Machine-learning estimates, not calculations

a bcc W(110)/CsCl-type TmTl(100) junction was studied in ML-estimated r2SCAN+rVV10, where its work of separation equals 3.28 J m-2.
a cubic VH2(111)/C15 YNi2(110) junction was studied in ML-estimated r2SCAN+rVV10, where its work of separation equals 2.96 J m-2.
a cubic LaZn(110)/monoclinic Ta6S(10-1) junction was studied in ML-estimated r2SCAN+rVV10, where its work of separation equals 2.63 J m-2.
Within ML-estimated r2SCAN+rVV10, a β′-TaRu(101)/fcc Au(110) junction is found to have a work of separation of 3.34 J m-2.
Within ML-estimated r2SCAN+rVV10, a hexagonal ScAl3C3(0001)/palmierite-type Ba3V2O8(0001) junction is found to have a work of separation of 1.62 J m-2.
Within ML-estimated r2SCAN+rVV10, P4/mbm Mo3B2(201) on F-43m TiPtSn(110) (remark: this method failed a lab check: work of separation) is found to have a work of separation of 3.84 J m-2.
Within ML-estimated r2SCAN+rVV10, a perovskite YCrO3(001)/hexagonal WS2(0001) junction is found to have a work of separation of 0.45 J m-2.
Within ML-estimated r2SCAN+rVV10, a trigonal Sc2C(01-11)/tetragonal TiAl(110) junction is found to have a work of separation of 2.32 J m-2.
Within ML-estimated r2SCAN+rVV10, a loellingite FeAs2(010)/tetragonal KAlF4(102) junction is found to have a work of separation of 0.3 J m-2.
Within ML-estimated r2SCAN+rVV10, a tetragonal NbP(101)/TiO2(110) (P4_2/mnm) junction (remark: this method failed a lab check: work of separation) is found to have a work of separation of 0.88 J m-2.
a TiSi2(010) (Fddd)/tetragonal TaP(001) junction was studied in ML-estimated r2SCAN+rVV10, where its work of separation equals 4.12 J m-2.
Pm-3n Mo3Si(100) on Fm-3m Cu(110) was studied in ML-estimated r2SCAN+rVV10, where its work of separation equals 4.01 J m-2.
a hexagonal Nd(0001)/cubic HfN(100) junction was studied in ML-estimated r2SCAN+rVV10, where its work of separation equals 1.89 J m-2.
Within ML-estimated r2SCAN+rVV10, a cubic TiRu(110)/rhombohedral La2GeI2(0001) junction (remark: this method failed a lab check: work of separation) is found to have a work of separation of 0.77 J m-2.
an orthorhombic Cu2SnTe3(010)/fcc Rh(100) junction was studied in ML-estimated r2SCAN+rVV10, where its work of separation equals 2.5 J m-2.
a C15 YPt2(100)/cubic Si(100) junction was studied in ML-estimated r2SCAN+rVV10 (remark: this method failed a lab check: work of separation), where its work of separation equals 3.31 J m-2.